# Machine-learning estimates for materials that may not exist (not calculations)

[ML-DFT-r2SCAN] film of α-FeSi₂ on 6H-SiC(0001̄): interface energy = 1.5 J/m²
[ML-r2SCAN+rVV10] amorphous Zn54S17Si15As14 oxide (remark: a learned potential made the glass): energy of formation = -2.0 eV per atom
[ML-DFT-r2SCAN] Ga₂Zn₂SnSr (No. 6): ΔE_f = -0.3 eV per atom
[ML-DFT-r2SCAN] Pt₇Cr₁₄ScHf₃C₁₁ (No. 47), (201) facet: r²SCAN adsorption energy of S = -2.6 eV
[ML-DFT-r2SCAN] ZnPb2 (I4/mcm), (110) surface: electron work function = 3.9 eV
[ML-DFT-r2SCAN] Hg₃As₂S₈ (No. 176): effective hole mass = 1.4 m₀
[ML-DFT-r2SCAN] AgGaSiSe4 (I-4), (100) surface, from the bulk band edges: ionization potential = 6.6 eV
[ML-DFT-r2SCAN] InZnCa₄ (No. 166): Drude plasma energy ħΩ_p = 2.7 eV